Predictions of a model fitted to DFT for possibly hypothetical materials (not simulated directly)

Task: estimate the ML-r2SCAN+rVV10 result for amorphous Sb49Mg21S24Se6 (remark: a learned potential made the glass).
Answer: ΔE<sub>f</sub> -0.48 eV/atom